NaBr(110) on a MgCN2(01-12) substrate by ML-r2SCAN+rVV10 -> interface dipole 0.10 eV
hexagonal BN(0001) on a BaSiN2(010) substrate, coincidence cell 2 by ML-r2SCAN+rVV10 -> interface dipole 0.25 eV
SnF3(100) on a BaZnOS(010) substrate by ML-r2SCAN+rVV10 -> interface dipole 0.46 eV
CoSn(10-10) on an In2Si2O7(110) substrate by ML-r2SCAN+rVV10 -> interface dipole -0.49 eV
P63/mmc C(0001) on I41/a SrZnF4(001) by ML-r2SCAN+rVV10 -> interface dipole -0.15 eV
InP(110) on a CuGaSe2(110) substrate, coincidence cell 2 by ML-r2SCAN+rVV10 -> interface dipole -0.21 eV
Ta2AlC(0001) on a c-BN(100) substrate, coincidence cell 2 by ML-r2SCAN+rVV10 -> interface dipole -0.73 eV
tetragonal BaTiO3(100) on an YNiSb(100) substrate by ML-r2SCAN+rVV10 -> interface dipole 0.41 eV